# Approximate values from a learned model for known or invented materials (not first-principles results)

ML-r2SCAN meta-GGA predicts that intermetallic La2YScPd3 in Cmcm has a reflectivity at 633 nm of 57.0 %. ML-r2SCAN meta-GGA predicts that intermetallic SrCuIn4 in Cmcm has a reflectivity at 633 nm of 74.0 %. ML-r²SCAN+rVV10 predicts that Cu3PTe4 in Pmn21 has a reflectivity at 633 nm of 37.1 %. ML-r2SCAN meta-GGA gives Co16Pa8Th24YLa3 in Cm a reflectivity at 633 nm of 64.5 %. ML-r2SCAN meta-GGA predicts that Co3Ni5 in P-6m2 has a reflectivity at 633 nm of 68.4 %. ML-r2SCAN meta-GGA gives intermetallic Mg4CoAu3 in Cmmm a reflectivity at 633 nm of 76.3 %. ML-r2SCAN meta-GGA gives Nb3PN2 in I4mm a reflectivity at 633 nm of 61.7 %. ML-r2SCAN meta-GGA predicts that LiMg5In4 in P-1 has a reflectivity at 633 nm of 80.8 %. ML-r2SCAN meta-GGA gives Mn4ScNb3N8 in R-3m a reflectivity at 633 nm of 42.5 %. ML-r2SCAN meta-GGA predicts that TiPt9Ga2 in P4/mmm has a reflectivity at 633 nm of 61.2 %. ML-r2SCAN meta-GGA gives ScZn2 in P6/mmm a reflectivity at 633 nm of 58.4 %. ML-r2SCAN meta-GGA gives intermetallic SrAuMn2 in R-3m a reflectivity at 633 nm of 50.3 %. ML-r2SCAN meta-GGA predicts that ordered Ta1.8Nb1.2TiMn4 in Pmmm has a reflectivity at 633 nm of 60.0 %. ML-r2SCAN meta-GGA gives VNbCTe2 in P3m1 a reflectivity at 633 nm of 46.0 %. ML-r2SCAN meta-GGA gives dysprosium calcium silicide (Dy2CaSi2) in P4/mbm a reflectivity at 633 nm of 46.2 %. ML-r2SCAN meta-GGA predicts that aluminum palladium rhodium oxide (AlPdRhO4) in Imma has a reflectivity at 633 nm of 22.2 %. ML-r2SCAN meta-GGA gives intermetallic SrY2Pd9 in R-3m a reflectivity at 633 nm of 59.9 %. ML-r2SCAN meta-GGA gives silver iridium indium germanide (Ag3IrIn3Ge2) in P-1 a reflectivity at 633 nm of 64.2 %. ML-r2SCAN meta-GGA gives intermetallic SrPdSn3 in I4mm a reflectivity at 633 nm of 54.9 %. ML-r2SCAN meta-GGA gives RuNi2In2Mg3Ca6 in R-3m a reflectivity at 633 nm of 59.8 %. ML-r2SCAN meta-GGA gives Ti5C3N2 in R-3m a reflectivity at 633 nm of 32.0 %. ML-r2SCAN meta-GGA gives intermetallic Sr2MgZr10Pt11 in Cmcm a reflectivity at 633 nm of 54.1 %. ML-r2SCAN meta-GGA predicts that CoFeTa7Ge3B5 in P3 has a reflectivity at 633 nm of 51.4 %. ML-r2SCAN meta-GGA gives molybdenum tantalum carbide (Mo2Ta2C3) in C2/m a reflectivity at 633 nm of 54.8 %. ML-r2SCAN meta-GGA gives S2Cu2Sn in P4/mbm a reflectivity at 633 nm of 38.6 %. ML-r2SCAN meta-GGA predicts that Ir2ZrGa in Pmmn has a reflectivity at 633 nm of 52.4 %. ML-r²SCAN+U gives Ca6Fe4RhO16 in I41md a reflectivity at 633 nm of 23.4 %. ML-r2SCAN meta-GGA predicts that Pd9SiAl2 in P4/mmm has a reflectivity at 633 nm of 63.8 %. ML-r2SCAN meta-GGA predicts that intermetallic Sr2Ni5Zn5 in Pmmm has a reflectivity at 633 nm of 61.9 %. ML-r2SCAN meta-GGA predicts that copper manganese hafnium sulfide (CuMnHfS4) in Imma has a reflectivity at 633 nm of 31.2 %. ML-r2SCAN meta-GGA gives intermetallic NiIr3Pd5 in P4_2/nnm a reflectivity at 633 nm of 77.1 %. ML-r2SCAN meta-GGA predicts that vanadium iron silicide (V4Fe2Si5) in Ibam has a reflectivity at 633 nm of 51.0 %.